About these data: all values are estimated by a machine-learned model of the named method and are neither calculated nor measured. Some random noise has been added.

Going by surrogate r2SCAN, the relaxed work of separation for the NiAl(110)/VB(101) (CrB structure) stack with F impurities at 4.4e14 cm⁻² between the layers (remark: not checked against measurements) should be 1.8 J/m².
Surrogate HSE06 | Cl occupying one O site next to Al on the Sr sublattice in tetragonal SrTiO3 | binding energy (drop in energy from two distant neutral defects to one neutral pair) | about 1.05 eV
When one Si atom in place of a host S atom immediately neighbouring substitutional Sr on the Mo site in bulk 2H-MoS2 is treated with surrogate HSE06, the binding energy (drop in energy from two distant neutral defects to one neutral pair) is 0.78 eV.
For the relaxed separation work (lower of the values for leaving the impurity on the film or on the substrate) for the Cr(110)/rock salt-type TaN(001) boundary decorated with 3.5 O atoms per square nanometre (remark: this method has passed no lab check, and failed one on pairs that react), the surrogate r2SCAN+rVV10 value is 2.8 J/m2.
Note that the surrogate HSE06 pair binding strength (energy by which the neutral pair lies below its separate neutral constituents) for a substitutional Au atom in the first coordination shell of one Te atom in place of a host Ge atom in germanium is 1.5 eV.
Applied to one Li atom in an interstitial position trapped by a cluster of two Bi substituted next to a vacancy in silicon (remark: all defects neutral), surrogate HSE06 gives the stepwise interstitial binding energy as about 1.1 eV.
The predicted association energy (energy released on pairing, with all species neutral) for the nearest-neighbour configuration of the Y-on-Ge substitution and interstitial Hf in germanium, using surrogate HSE06, is 2.4 eV.
The surrogate HSE06 value of the binding energy for Ca at a site normally held by Ti directly beside a vacancy on the O sublattice in tetragonal SrTiO3 (remark: all defects neutral) is 4.7 eV.
Based on surrogate r2SCAN, the segregation energy (minimum dopant energy over interface sites minus its energy within the semiconductor) for interstitial Ru at the interface of TiNi2Ga on Si(001) (remark: an idealized interface) is estimated at about -2.6 eV.
Estimated pair binding energy (neutral charge states, negative if unbound) for one Cu atom in an interstitial position with the Ru_Al substitutional defect as its nearest neighbour in θ-Al2O3 (surrogate HSE06): about 1.1 eV.
Next is one Na atom in place of a host Ge atom with substitutional Al on the Ge site as its nearest neighbour in SiGe, ordered as zinc blende (the real alloy is random), where surrogate HSE06 puts the neutral-pair binding energy at 1.0 eV.
For Nb at an interstitial site held at a vacancy decorated with four Bi on adjacent substitutional sites in silicon, we find the surrogate HSE06 trap binding energy (last interstitial only, all species neutral, positive if trapped) to be about 0.7 eV.
For the dopant-decorated vacancy N3V in Ge (remark: all defects neutral), the overall binding energy at the surrogate HSE06 level of theory is 5.3 eV.
The surrogate HSE06 number for the binding energy (drop in energy from two distant neutral defects to one neutral pair) of a complex of an interstitial Au atom and a vacancy left by a missing Y atom at nearest-neighbour separation in bixbyite Y2O3 is 6.17 eV.
The predicted defect-pair binding energy for a single As atom replacing Si adjacent to a single Re atom replacing Si in SiGe, ordered as zinc blende (the real alloy is random) (remark: all defects neutral), using surrogate HSE06, is 1.70 eV.
In the case of Sn at a site normally held by Ge where In meets Ge(110) (remark: an idealized interface), the segregation energy (energy change on moving the dopant from inside the semiconductor to its most stable interface site) from surrogate r2SCAN is -0.8 eV.
